Approximate values from a learned model for materials that may not exist

Within ML-HSE06 + SOC, In0.375Ga0.625As0.375Sb0.625/In0.1875Al0.625Ga0.1875As0.4375Sb0.5625 on InAs(001) is found to have a predicted bandgap of In0.1875Al0.625Ga0.1875As0.4375Sb0.5625 of 1.24 eV.
a Ga0.4375In0.5625P/Al0.375Ga0.625As0.25P0.75 heterostructure grown on GaAs(110) was studied in ML-HSE06 + SOC, where its predicted bandgap of Al0.375Ga0.625As0.25P0.75 equals 1.92 eV.
Within ML-HSE06 + SOC, a ZnTe0.3125S0.6875/ZnS0.125Se0.8125Te0.0625 heterostructure grown on GaAs(001) is found to have a predicted bandgap of ZnS0.125Se0.8125Te0.0625 of 2.24 eV.
Within ML-HSE06 + SOC, an In0.1875Al0.0625Ga0.75As/In0.1875Al0.25Ga0.5625As heterostructure grown on Ge(001) is found to have a predicted bandgap of In0.1875Al0.25Ga0.5625As of 1.41 eV.
Within ML-HSE06 + SOC, a Si0.65625Ge0.21875Sn0.125/GaAs0.75P0.125Sb0.125 heterostructure grown on GaAs0.875P0.125(001) is found to have a predicted bandgap of GaAs0.75P0.125Sb0.125 of 1.17 eV.
GaAs/In0.9375Ga0.0625P on InP(001) was studied in ML-HSE06 + SOC, where its predicted bandgap of In0.9375Ga0.0625P equals 1.36 eV.
Within ML-HSE06 + SOC, a Ge0.71875Si0.28125/Al0.75Ga0.25As0.5625Sb0.4375 heterostructure grown on AlAs(001) is found to have a predicted bandgap of Al0.75Ga0.25As0.5625Sb0.4375 of 1.19 eV.
Within ML-HSE06 + SOC, an AlAs/Al0.3125Ga0.6875As0.8125P0.1875 heterostructure grown on GaAs(001) is found to have a predicted bandgap of Al0.3125Ga0.6875As0.8125P0.1875 of 1.85 eV.